ML-HSE06+SOC predicts that the Ga0.25In0.75As/In0.3125Al0.6875As0.125P0.875 interface, (001) orientation, at the in-plane lattice constant of GaAs (remark: this method failed a lab check) has an Ec(second layer) - Ec(first layer) of 0.6 eV.
ML-HSE06+SOC gives the Mg0.6875Zn0.3125S/ZnTe0.375Se0.625 interface, (001) orientation, at the in-plane lattice constant of Zn0.875Cd0.125Se (remark: this method failed a lab check) an Ec(second layer) - Ec(first layer) of -0.2 eV.
ML-HSE06+SOC gives the Ge/MgSe0.5S0.5 interface, (110) orientation, at the in-plane lattice constant of GaAs (remark: this method failed a lab check) an Ec(second layer) - Ec(first layer) of 0.4 eV.
ML-HSE06+SOC gives InAs0.875P0.125/Al0.75Ga0.25As0.5625Sb0.4375 on InP(110) (remark: this method failed a lab check) an Ec(second layer) - Ec(first layer) of 1.0 eV.
ML-HSE06+SOC gives the Si/Ga0.375In0.625P interface, (001) orientation, at the in-plane lattice constant of Ge (remark: this method failed a lab check) an Ec(second layer) - Ec(first layer) of 0.7 eV.
ML-HSE06+SOC gives the Al0.125Ga0.875As0.8125P0.1875/In0.125Al0.6875Ga0.1875P interface, (110) orientation, at the in-plane lattice constant of GaAs (remark: this method failed a lab check) an Ec(second layer) - Ec(first layer) of -0.1 eV.
ML-HSE06+SOC predicts that In0.5625Ga0.4375As/In0.5625Al0.0625Ga0.375As on InP(110) (remark: this method failed a lab check) has an Ec(second layer) - Ec(first layer) of 0.1 eV.
ML-HSE06+SOC gives the In0.1875Al0.5Ga0.3125Sb/In0.5625Al0.4375As0.875P0.125 interface, (001) orientation, at the in-plane lattice constant of GaSb (remark: this method failed a lab check) an Ec(second layer) - Ec(first layer) of -0.8 eV.